ML estimates for known or invented materials

Calculations on a neutral calcium vacancy (V_Ca) in ZrRhCa2O6 (P21/c, No. 14) (Ca-rich) with ML-r2SCAN yield a defect formation energy of 7.58 eV.
Calculations on a neutral nickel vacancy (V_Ni) in Ni6Mg5Si (Immm, No. 71) (Ni-rich) with ML-r2SCAN yield a defect formation energy of 0.44 eV.
With ML-r2SCAN, we obtain for a neutral Fr vacancy in Fr5InTe4 (C2) (Fr-rich) a defect formation energy of 2.63 eV.
With ML-r2SCAN, we obtain for a neutral O vacancy in Ba3HfIr2O9 (P63/mmc) (O-rich) a defect formation energy of 3.69 eV.